formula; symmetry; case; functional; ionisation energy [eV]
C38H38O2; P-1; (10-1) surface, from the bulk band edges; ML-HSE06; 5.34
Fr₂Rh₂O(BO₃)₂; P2₁/c; (010) face, from the bulk band edges; ML-r2SCAN; 3.17
SrSb₂O₆; P-31m; (0001) face, from the bulk band edges; ML-HSE06; 6.02
C7H8N2O3; Pnma; (011) surface, from the bulk band edges; ML-HSE06; 6.33
SrCaZnSbP; Cmc2₁; (130) face, from the bulk band edges; ML-r2SCAN+rVV10; 3.23
Hf15WO32; P1; (01-1) surface, from the bulk band edges; ML-r2SCAN+rVV10; 4.75
ScGaN2; Pnma; (121) surface, from the bulk band edges; ML-r2SCAN; 5.27
Rb₃BO₃; P2; (11-1) face, from the bulk band edges; ML-r2SCAN; 2.53
Ba₄Zr₁₂TaRhO₃₅; P-1; (11-1) face, from the bulk band edges; ML-r2SCAN; 5.62
Mg6ZnMnO8; P4/mmm; (102) surface, from the bulk band edges; ML-r2SCAN; 3.43
strontium palladium oxide Sr₂PdO₃; Immm; (110) face, from the bulk band edges; ML-r2SCAN; 4.14
cadmium manganese telluride Cd₃MnTe₄; P-43m; (100) face, from the bulk band edges; ML-r2SCAN+rVV10; 5.51
strontium lanthanum scandium selenide SrLaScSe₄; P2/m; (100) face, from the bulk band edges; ML-r2SCAN+rVV10; 4.64
copper scandium zirconium sulfide CuScZrS₄; Imma; (011) face, from the bulk band edges; ML-r2SCAN+rVV10; 4.49
InH₂PO₃; Pna2₁; (210) face, from the bulk band edges; ML-r2SCAN; 7.32
As₂GeSe₄; R-3m; (0001) face, from the bulk band edges; ML-HSE06; 5.20
NaSnO(AsO₄); C2/c; (100) face, from the bulk band edges; ML-HSE06; 8.42
strontium cobalt oxide Sr₃Co₄O₉; R32; (01-12) face, from the bulk band edges; ML-r2SCAN; 4.32
rubidium gallium antimonide RbGa₂Sb₂; Pnma; (201) face, from the bulk band edges; ML-r2SCAN+rVV10; 3.79
KMgP; P4/nmm; (001) surface, from the bulk band edges; ML-HSE06; 2.21
Ta-Ni-Ga compound TaNiGa; F-43m; (110) face, from the bulk band edges; ML-r2SCAN; 4.74
magnesium zinc cadmium telluride MgZn₁₈Cd₆Te₂₅; P-1; (011) face, from the bulk band edges; ML-HSE06; 5.67
barium calcium oxide BaCa₂O₃; Immm; (114) face, from the bulk band edges; ML-r2SCAN; 3.62
SiAg₂B₂S₆; Aem2; (211) face, from the bulk band edges; ML-HSE06; 6.58